Surrogate-model predictions

Formula & Space group & Case & Method & Remark & Result \\
\hline
theta-Al2O3 & - & Cl_O substitution beside Cd at an Al site & ML-predicted HSE06 & shallow levels aren't counted & (+2/+1) level measured from the valence band maximum 0.14 eV \\
monoclinic HfO2 & - & Se atom occupying an O site paired with a Si atom occupying an O site & ML-predicted HSE06 & shallow levels aren't counted & thermodynamic charge transition level (0/-2) from the valence band 3.82 eV \\
monoclinic ZrO2 & P21/c & complex of an interstitial Cr atom and a single B atom replacing Zr at nearest-neighbour separation & ML-estimated HSE06 & shallow levels aren't counted & (0/-1) level measured from the valence band maximum 4.01 eV \\
β-Ga2O3 & - & single O vacancy and Ba on the Ga sublattice side by side & ML-HSE06 & shallow levels aren't counted & E(+1/-1) − E_VBM 3.51 eV \\
HfZrO4 & Pc & Ge on Hf's site next to Mg on Hf's site, an ordered alloy & ML-predicted HSE06 & shallow levels aren't counted & transition level above valence band (0/-2) 1.38 eV \\
hexagonal La2O3 & - & Mo_La-Na_La complex & ML-HSE06 & shallow levels aren't counted & transition level for +1/0 relative to the VBM 2.57 eV \\
4H-SiC & P63mc & Mg replacing a Si atom next to a Se atom occupying a C site & estimated HSE06 & shallow levels aren't counted & +2/+1 thermodynamic level (from VBM) 0.04 eV \\
diamond cubic Si & Fd-3m & complex of an As_Si substitution and a sodium atom at an interstitial site & estimated HSE06 & shallow levels aren't counted & thermodynamic +2/0 level above the valence band 0.87 eV \\